Approximate values from a learned model for possibly hypothetical materials (not simulated directly).

compound & symmetry & functional & result \\
\hline
ScCd & #129 & ML-r2SCAN & position of the reflectivity dip 460 nm \\
ZrCr12C8N3 & P-421m & ML-r2SCAN & absolute spin polarisation at the Fermi level 0.6 % \\